Rough figures, taken from calculations and perturbed at random.

System: a gallium–yttrium defect pair (GaAl–YAl) in α-aluminum(III) oxide; functional: approximate r²SCAN; lowest energy found relative to the nearest pair (charge 0, 3.85 Å apart): about 0.31 eV.
Approximate HSE06 with spin–orbit coupling hole barrier from the first layer into the second for In0.125Ga0.875As0.9375P0.0625/Al0.3125Ga0.6875As on In0.875Al0.125P(001): about 0.1 eV.
In this work, the electron barrier for Ni/GaN (10-10) (remark: this method failed its lab check) at the approximate r2SCAN with HSE06 band edges level is about 1.1 eV.
In this work, the hole barrier for PdGa on Si(110) (remark: this method failed its lab check) at the approximate r2SCAN with HSE06 band edges level is 0.90 eV.
If approximate r²SCAN is used for Cl as an interstitial at the interface of Ge on Si(110) (1.59×10¹⁴ per cm²) (remark: another sort of site lies lower), the resulting energy relative to the main interface site (in place of Ge, in the first atomic layer of Ge) is -0.09 eV.
For a magnesium–vacancy defect pair (MgCu–VO) in red copper oxide (Pn-3m) (remark: Mg_Cu–v_O(+1) has rearranged away from the named sites; Mg_Cu–v_O(0) has rearranged away from the named sites), we find the approximate HSE06 transition level below conduction band (+1/0) to be about 0.62 eV.
Estimated vacancy formation energy for diffusion of rhodium-site tantalum via rhodium vacancies in elemental rhodium (approximate r²SCAN): about 1.8 eV.
Note that the approximate HSE06 migration barrier (along [0 0 1]) for copper diffusing interstitially in zircon-type ZrSiO4 (I41/amd, q=+1) is 0.49 eV.
The entry for diffusion of molybdenum-site silver via molybdenum vacancies in molybdenum records the approximate r²SCAN vacancy formation energy as about 2.77 eV.
Approximate r²SCAN lowest energy found relative to the nearest pair (charge -3, 4.5 Å apart) for a lithium–magnesium defect pair (LiGa–MgGa) in gallium mononitride: about -0.35 eV.
In the approximate HSE06 description of O in place of As at the interface of In0.5Al0.5As on In0.5Ga0.5As(001) (1.44×10¹⁴ per cm²), the segregation energy (from the interior of In0.5Al0.5As) is about -0.04 eV.
The entry for a titanium–lithium defect pair (Ti_Hf–Li_i) in monoclinic hafnium(IV) oxide (P21/c) records the approximate HSE06 transition level above valence band (+2/+1) as 0.6 eV.
We report the approximate dielectric-dependent hybrid with spin–orbit coupling electron barrier from the first layer into the second for the β-Ga1.25Al0.75O3–β-Ga2O3 heterointerface (substrate: β-Al0.25Ga1.75O3(010)) as -0.64 eV.
The segregation energy per defect that approximate r²SCAN assigns to a Σ5 twist (100) grain boundary in Cu with S in hole 3 and its tight atom taken out is -0.9 eV.
For the Ge-on-Si(110) heterointerface, the approximate HSE06 conduction band offset (Ge less Si) is about 0.07 eV.
The approximate r2SCAN with HSE06 band edges hole barrier for TaCr2 on Ge(001) (remark: this method failed its lab check) is 0.18 eV.
Approximate r²SCAN segregation energy (from the interior of Si) for the Si/Si0.75Ge0.25(001) heterojunction with Cl incorporated interstitially at the interface (1.66×10¹⁴ atoms/cm²) (remark: the alloy is an ordered stand-in): about -0.01 eV.
